Task: estimate the ML-PBEsol result for GaGeMg<sub>2</sub> (Amm2, #38).
Answer: phonon-limited resistivity at 300 K 24.5 μΩ cm

Q: What does ML-r²SCAN+rVV10 give for rhombohedral MgB<sub>9</sub>N(0001) with a rhombohedral Zr<sub>3</sub>O(0001) overlayer (remark: this method failed a lab check)?
A: The work of separation is 4.50 J/m².